{"compound": "orthorhombic SnAu3Zn2", "space_group": "Fmmm", "method": "ML-DFT (r2SCAN)", "reflectance at the dip [%]": 71.3}